Estimates, from a fitted model

Columns: ML-estimated bandgap [electron volts]; ML-estimated volume per atom [Å³]; ML-estimated low-frequency dielectric constant; ML-estimated thermal conductivity k [W/mK]; ML-estimated melting point [kelvin]
ZnCs14Ge16 = 1.33 38.9 12 0.51 780
RuAgCs2Cl6 = 1.69 27.6 7.5 0.495 770
K2CeP2S8 = 2.36 26.0 8 1.04 1100
cubic YbO0.99N0.01 [#225] = 0.25 14.33 23 3.20 2500
MgSbSe3 = 1.45 25.6 24 1.07 980
LaB4Ru3O12 = 1.53 10.30 11 4.82 1500
Sr1.98Mg0.02NiWO6 = 3.19 12.19 17 3.01 2200
InAgGe3Te8 = 0.65 30.7 21 0.54 790
BaZrS1.31Se1.69 = 1.47 26.5 59 1.09 1700
Ba8Al10Nd12O41 = 5.27 13.42 19 2.56 2000
Cu2ZnSn0.09Ge0.91S4 = 2.05 18.88 10 3.32 1300
TiBaN2 = 1.64 16.19 25 5.4 2000
AgGa5Zr2S4Se8 = 1.71 24.0 15 1.19 1200
Fe8O17P2Zn2 = 2.19 11.15 13 3.88 1600
Ba3MoO6 = 3.03 16.78 30 1.27 1900
InBi0.01P0.99 = 1.29 25.4 13 31.4 1300
FeInTl2Te4 = 0.67 31.1 27 0.486 890
AlSr3HO4 = 5.33 14.21 13 1.86 2000
KSrAsSe4 = 1.97 30.1 10 0.94 920
Mo0.3W0.7Se2 = 1.59 20.2 13 24.3 1500
Ba2Cr2S5 = 1.34 22.5 16 1.01 1700
YbMg2Sb0.1Bi1.9 = 0.23 29.7 19 2.55 1200
Ba2ScTaS0.3O5.7 = 3.76 14.39 37 3.50 2500
NaIn0.8Fe0.2O2 = 2.72 12.07 12 3.52 1600
LiIn2PS10 = 2.72 23.7 9 1.10 810
Ag3TaS4 = 2.61 25.0 5.4 0.99 1100
Cs2Cd0.45Hg5.55S7 = 1.69 27.6 16 0.464 970
SnRb4P4Se12 = 1.98 30.4 11 0.59 800
Ag2HC2S2P2Br = 2.58 19.17 8 0.99 640
Bi0.43Dy0.57VO4 = 2.68 13.76 22 2.37 1600
Sn3CuK3Se8 = 1.61 29.5 11 0.66 860
STeGe = 1.58 28.3 11 2.15 810